Output of a DFT surrogate for known or invented materials:

| Compound | Symmetry | System | Method | Result |
|---|---|---|---|---|
| (0 0 1) C20H39N5O7 surface | P1 | - | an ML model of the study of adsorption in HSE06 (starting from r2SCAN+rVV10's structures) | E_ads of CO (HSE06) 0.0 eV |
| MgFe3 | Fm-3m | (110) surface | ML-RPBE | E_ads(N) from RPBE -1.1 eV |
| CoIrP | P42/mmc | (001) surface | an ML model of the study of adsorption in HSE06 (starting from r2SCAN's structures) | sulfur adsorption energy calculated with the HSE06 hybrid functional -2.1 eV |
| TiGe64 | P-43m | (210) surface | an ML model of the study of adsorption in HSE06 (starting from r2SCAN's structures) | hydrogen adsorption energy calculated with the HSE06 hybrid functional -0.4 eV |